Machine-learning estimates, not calculations

## monoclinic HfO2, one Mg atom in place of a host Hf atom and substitutional I on the O site side by side
ML-HSE06 results
binding energy for I_O(+3) + Mg_Hf(0) → I_O–Mg_Hf(+3): 3.33 eV

## 4H-SiC, substitutional Ge on the Si sublattice paired with Nb substituting for C
ML-HSE06 results
complex binding energy with E_F at mid-gap: 0.1 eV

## bulk 2H-WS2, first-neighbour pair formed by the Ca_W substitutional defect and one Li atom in place of a host W atom
estimated HSE06 results
binding energy (positive if they attract) (Ca_W(-1) + Li_W(-1) → Ca_W–Li_W(-2)): 1.25 eV

## ZB GaAs, Si_Ga substitution beside a Ca atom occupying a Ga site
ML-HSE06 results
E_B (neutral): 1.73 eV

## α-quartz SiO2, Ga substituting for Si next to a Sc atom occupying a Si site
ML-HSE06 results
remark: shallow levels aren't counted
transition level above valence band (0/-1): 1.52 eV

## β-Ga2O3, Sb on Ga's site next to Ti on Ga's site
ML-estimated HSE06 results
remark: shallow levels aren't counted
(+3/+2) level measured from the valence band maximum: 2.94 eV

## GeO2 (space group P3121), W migration by the interstitial mechanism, α-quartz, charge +4
surrogate r2SCAN results
activation energy for migration: 1.45 eV

## monoclinic ZrO2, nearest-neighbour configuration of substitutional In on the Zr site and C occupying one O site
ML-predicted HSE06 results
binding energy of the pair in charge state +3: 1.57 eV

## zinc-blende GaP (space group F-43m), Cd on the Ga sublattice immediately neighbouring Be on the Ga sublattice
ML-predicted HSE06 results
association energy for Be_Ga(-1) + Cd_Ga(-1) → Be_Ga–Cd_Ga(-2): -0.29 eV

## AlAs (space group F-43m), interstitial boron diffusion, zinc-blende, charge +3
ML-estimated HSE06 results
energy barrier for diffusion (excluding formation): 0.91 eV

## Si2N2O (space group Cmc21), P on N's site next to W on Si's site
ML-predicted HSE06 results
binding energy (positive if they attract) (P_N(0) + W_Si(+2) → P_N–W_Si(+2)): 0.67 eV

## rhombohedral perovskite LaAlO3, Ca on Al's site next to F on O's site
ML-HSE06 results
remark: shallow levels aren't counted
ε(+1/0) measured down from the conduction band edge: 4.88 eV